Surrogate-model predictions

| Crystal | Method | Work per unit area to separate the interface into two free surfaces [J m⁻²] |
|---|---|---|
| P-62m TaN(10-10) on Pmmn Cu3Ge(100) | surrogate r2SCAN+rVV10 | 2.94 |
| hexagonal yttrium diboride (112̄0) grown on AlB2-type ytterbium disilicide (112̄1) | surrogate r2SCAN+rVV10 | 2.83 |